# A fitted model's guesses for possibly hypothetical materials

Q: What does ML-r²SCAN give for ScPt₅Al₂ in I4/mmm, No. 139 (remark: without LO-TO splitting)?
A: The highest phonon wavenumber at q = 0 (without LO–TO splitting) is 338 1/cm.